Approximate values: calculated results with some random noise added.

Result for diffusion of Ga-site Sc via Ga vacancies in wurtzite GaN (P6_3mc, hexagonal, charge state -3), approximate DFT-HSE06 level, top of the highest hop in which the guest moves: about 1.6 eV.
Modelling Mg migration by the vacancy mechanism in GaN (P63mc, wurtzite, on Ga's site, paired with a vacancy of Ga, charge -4) (remark: The guest and the vacancy have formal charges of one sign, so they may repel, and be kept together only by the definition) with approximate DFT-HSE06, one finds that the top of the highest hop in which the guest moves is 1.60 eV.
The top of the highest hop in which the guest moves obtained with approximate DFT-r2SCAN for diffusion of O-site N via O vacancies in bixbyite Sc2O3 (Ia-3, cubic, charge state +1) is 1.43 eV.
Applied to diffusion of Y-site Fe via Y vacancies in rhombohedral YOF (R-3m, rhombohedral, charge state -3, unpaired electrons: 5), approximate DFT-HSE06 gives the top of the highest hop in which the guest moves as 1.93 eV.
Note on P migration by the vacancy mechanism in TaN (P-6m2, WC-type, on N's site, paired with a vacancy of N): top of the highest hop in which the guest moves with approximate DFT-r2SCAN is 4.35 eV.
Our approximate DFT-HSE06 estimate of the top of the highest hop in which the guest moves for diffusion of Hf-site Al via Hf vacancies in monoclinic HfO2 (P2_1/c, monoclinic, charge state -5) (remark: The guest and the vacancy have formal charges of one sign, so they may repel, and be kept together only by the definition) is 1.35 eV.
